ML-r2SCAN+rVV10 gives PtSe<sub>2</sub> monolayer contacted by Co(10-10) a unrelaxed work of separation of 1.6 J/m².

ML-r2SCAN+rVV10 predicts that BiOI monolayer contacted by Ag(111) has a unrelaxed work of separation of 0.5 J/m².

ML-r2SCAN+rVV10 predicts that monolayer h-BN on Ru(0001) has a unrelaxed work of separation of 0.5 J/m².

ML-r2SCAN+rVV10 gives ZrS<sub>3</sub> monolayer contacted by NbN(100) a unrelaxed work of separation of 2.6 J/m².